formula; symmetry; case; theory; remark; result
hexagonal MoTe (527̄0) surface; P6₃/m; -; ML-LDA; -; WF 5.12 eV
BaTe; Fm-3m; Y on Ba's site, in the growth that favours it most; ML-r2SCAN+rVV10 with HSE06 band edges; further charges may be stable; defect formation enthalpy with the Fermi energy at midgap -0.60 eV
orthorhombic FrCdRhF₆; Imma; -; ML-r2SCAN; -; m_h* 4.6 m0
tetragonal V₅Ge₃; I4/mcm; -; ML-r2SCAN; -; formation energy -0.39 eV per atom
amorphous SiO₂/HfO₂ with a mixed-oxide dipole layer (75% Be, 25% B); -; -; ML-r2SCAN; "a learned potential made the glass; this method failed a lab check; the HfO2 is largely crystalline"; threshold voltage shift 0.077 V
amorphous Te-Se-As-Ge (31 at.% Se, 17 at.% As and 14 at.% Ge, balance Te); -; -; ML-r2SCAN+rVV10; a learned potential made the glass; density 4.90 g/cm3
Pm-3m Na3OCl(110) on Pnma Ca2GeO4(101); -; -; ML-r2SCAN+rVV10 with HSE06 band edges; -; valence-band offset (Na₃OCl minus Ca₂GeO₄) 1.44 eV
monoclinic Al₄Ge₃O₁₂ (201̄) surface; C2/c; -; ML-r2SCAN; -; surface energy σ 1.22 J m⁻²
monoclinic HfSi₂O₆; C2/c; O vacancy, in the growth limit that most favours this defect; ML-r2SCAN with HSE06 band edges; further charges may be stable; defect formation enthalpy with the Fermi energy at midgap 1.05 eV
R3̄c GaF₃(011̄2) grown on I4̄2m Zr₃GeO₈(001); -; -; ML-r2SCAN+rVV10; this method failed a lab check; work of interfacial separation 1.54 J m⁻²
orthorhombic Sr₂InGaO₅; Cmc2₁; -; ML-r2SCAN; without LO-TO splitting; highest optical phonon frequency at Γ 658 cm-1
orthorhombic SrCaAg₆ (100) surface; Pmm2; -; ML-r2SCAN; -; WF 3.32 eV